Estimated by a model fitted to DFT

When Ga (111) grown on VB (001) is calculated with ML-r2SCAN+rVV10, the W_sep is 3.97 J/m2.

When NbP (001) grown on Rb2TeCl6 (100) is calculated with ML-r2SCAN+rVV10 (remark: this method failed a lab check: work of separation), the W_sep is 0.67 J/m2.

We ran ML-r2SCAN+rVV10 on MgF2 (100) grown on Ga4GeO8 (001) and found that its W_sep is 1.13 J/m2.

We ran ML-r2SCAN+rVV10 on Sc2S3 (001) grown on NaO (10-10) and found that its W_sep is 1.54 J/m2.

We ran ML-r2SCAN+rVV10 on Sr2Nb2O7 (010) grown on YSF (10-10) and found that its W_sep is 0.5 J/m2.

When the Sn (100)/Y-terminated aluminium diboride-type YB2 (0001) interface is calculated with ML-r2SCAN+rVV10 (remark: this method has passed no lab check, and failed one on pairs that react), the W_sep is 2.32 J/m2.

When P21/m TaS3(10-1) on C2/m NbTe2(20-1) is calculated with ML-r2SCAN+rVV10, the W_sep is 0.28 J/m2.

When Hf3AlN (001) grown on DyH2 (111) is calculated with ML-r2SCAN+rVV10, the W_sep is 1.84 J/m2.

When Pm-3m NiAl(111) on P-6m2 TaN(10-11) is calculated with ML-r2SCAN+rVV10, the W_sep is 4.02 J/m2.

We ran ML-r2SCAN+rVV10 on P4/nmm BaHI(001) on P63/mmc InSe(0001) and found that its W_sep is 0.18 J/m2.

We ran ML-r2SCAN+rVV10 on Nb3Ge (111) grown on BaMg2Bi2 (0001) (remark: this method failed a lab check: work of separation) and found that its W_sep is 1.87 J/m2.

We ran ML-r2SCAN+rVV10 on I41md NbP(101) on Fm-3m TaN(100) and found that its W_sep is 2.68 J/m2.

When Cu2SnTe3 (010) grown on LaOS (201) is calculated with ML-r2SCAN+rVV10 (remark: this method failed a lab check: work of separation), the W_sep is 0.46 J/m2.

When NbAs2 (10-1) grown on TaAs2 (20-1) is calculated with ML-r2SCAN+rVV10, the W_sep is 1.38 J/m2.

We ran ML-r2SCAN+rVV10 on MoP (10-10) grown on Ru5Si3 (010) and found that its W_sep is 3.39 J/m2.

We ran ML-r2SCAN+rVV10 on AgGaTe2 (110) grown on RbYS2 (10-14) and found that its W_sep is 0.43 J/m2.